Surrogate-model predictions

surrogate r2SCAN+rVV10 gives Fm-3m Ca(111) on P63/mmc InGaO3(0001) (remark: this method failed a lab check: work of separation) an ideal work of separation (W_sep) of 3.1 J m⁻². surrogate r2SCAN+rVV10 predicts that R-3m NaErS2(10-14) on F-43m ZnS(110) has an ideal work of separation (W_sep) of 0.7 J m⁻². surrogate r2SCAN+rVV10 predicts that delafossite PtCoO2(0001) on CrSi2-type NbGe2(10-11) has an ideal work of separation (W_sep) of 4.9 J m⁻². surrogate r2SCAN+rVV10 predicts that tetragonal Ti5Se4(110) on orthorhombic PtGe2(010) has an ideal work of separation (W_sep) of 1.1 J m⁻². surrogate r2SCAN+rVV10 predicts that tetragonal Ni3P(110) on cubic SrTl(100) has an ideal work of separation (W_sep) of 2.1 J m⁻². surrogate r2SCAN+rVV10 gives TiSi2(001) [Fddd] on InSe(0001) [P6_3/mmc] (remark: this method failed a lab check: work of separation) an ideal work of separation (W_sep) of 0.5 J m⁻². surrogate r2SCAN+rVV10 predicts that hexagonal CuS(0001) on cubic Si(100) (remark: this method failed a lab check: work of separation) has an ideal work of separation (W_sep) of 1.9 J m⁻². surrogate r2SCAN+rVV10 predicts that cubic YMg(100) on monoclinic LaTaO4(100) (remark: this method failed a lab check: work of separation) has an ideal work of separation (W_sep) of 1.8 J m⁻².